ML estimates for real and hypothetical materials (not first-principles results).

With ML-r2SCAN shifted to the HSE06 gap, we obtain for NaSr3RuO6 (R-3c) an index of refraction along c at a wavelength of 589 nm of 2.25.
With ML-r2SCAN+rVV10 shifted to the HSE06 gap, we obtain for Tl2ZnSnS4 (I-42m, tetragonal) an index of refraction along c at a wavelength of 589 nm of 3.15.
With ML-r2SCAN shifted to the HSE06 gap+SOC, we obtain for TlSn2Cl5 (P21/c) an index of refraction along c at a wavelength of 589 nm of 2.32.
With ML-r2SCAN shifted to the HSE06 gap+SOC, we obtain for Fr2CaI2Br2 (I4/mmm, tetragonal) an index of refraction along c at a wavelength of 589 nm of 1.85.
Calculations on K2PdBr3Cl (Amm2, orthorhombic) with ML-r2SCAN+rVV10 shifted to the HSE06 gap yield an index of refraction along c at a wavelength of 589 nm of 1.90.
Calculations on CsNaSe (P4/nmm) with ML-r2SCAN+rVV10 shifted to the HSE06 gap yield an index of refraction along c at a wavelength of 589 nm of 2.08.
Calculations on Sm2Fe2Ti3O12 (I4/mmm, tetragonal) with ML-r2SCAN shifted to the HSE06 gap yield an index of refraction along c at a wavelength of 589 nm of 2.33.
Calculations on RbNb2In3P2S14 (R3m) with ML-r2SCAN+rVV10 shifted to the HSE06 gap yield an index of refraction along c at a wavelength of 589 nm of 2.63.
Calculations on K3Ho3SeS3O2 (R3m) with ML-r2SCAN shifted to the HSE06 gap yield an index of refraction along c at a wavelength of 589 nm of 2.08.
Calculations on NGe (C2/m) with ML-r2SCAN+rVV10 shifted to the HSE06 gap yield an index of refraction along c at a wavelength of 589 nm of 2.65.
Calculations on MgAlP2S6 (R3, rhombohedral) with ML-r2SCAN+rVV10 shifted to the HSE06 gap yield an index of refraction along c at a wavelength of 589 nm of 2.24.
Calculations on MgSiP2 (Pna21, orthorhombic) with ML-r2SCAN+rVV10 shifted to the HSE06 gap yield an index of refraction along c at a wavelength of 589 nm of 3.00.